Estimates, from a fitted model

Columns: ML-estimated forbidden gap [electron volts]; ML-estimated melting point [kelvin]; ML-estimated bulk modulus B [GPa]; ML-estimated Debye temperature [K]
CeGa0.1In0.9Te2 0.71, 1400, 39.0, 179
In0.25Ga0.75SiSe 1.64, 1100, 39.7, 254
RbCa2GaSe2O2 3.37, 1400, 47.3, 263
Tm2Te3 1.09, 1800, 40.6, 190
HoB4Rh3O12 2.45, 1600, 184, 536
CsTbSiSe4 2.68, 1300, 22.4, 167
Ba3SeI3H 3.79, 1200, 24.7, 148
Ga1.7Ag0.32S2.68 2.88, 1300, 48.7, 288
Cs0.2Rb0.8I 5.69, 860, 11.5, 112
HgGe2Te5 0.72, 680, 26.3, 151
Ba2B2H3PF18 10.16, 500, 21.2, 240
KGa5S8 3.34, 1300, 35.1, 272
Tl2.8Cs0.2PbCl5 3.32, 670, 19.1, 127
TbHfYS5 1.45, 1800, 86, 311
Rb4Se(PdI4)3 (Pnma, orthorhombic) 1.05, 640, 13.2, 110
IrSr3As3 0.36, 1500, 54, 229
Na2P4S4O19 6.79, 710, 25.7, 369
KCdSbSe3 (Pbam, orthorhombic) 1.71, 870, 20.7, 157
Sb(TaO3)3 3.54, 1700, 130, 389
Pb0.12Zn0.28Ca0.3Ba0.3WO4 (I41/a, tetragonal) 3.98, 1400, 85, 287
In2SiTeO4 (Pbcm) 2.35, 1500, 86, 311
Dy4Se3O4 1.81, 1900, 94, 275
FeGa2.66Si0.34 0.47, 1100, 105, 406
Cs2LiBiCl6 (Fm-3m) 3.49, 840, 20.5, 171
Zn0.49Mg0.51Ga2O4 4.75, 2000, 189, 570
Ca3P3BaO12 7.43, 1700, 86, 494
Cs6Ho21ClO34 5.27, 2300, 103, 329
Zn0.99Cd0.01Te 2.26, 1500, 49.9, 224
CuGaS1.1Se0.9 2.11, 1400, 81, 302
Tb4Sn0.1Hf0.9S4O4 2.10, 2100, 115, 339
Cd1.96Mg0.04Si (Fm-3m, cubic) 0.61, 850, 62, 255
NaSb(SO4)2 4.60, 760, 27.4, 297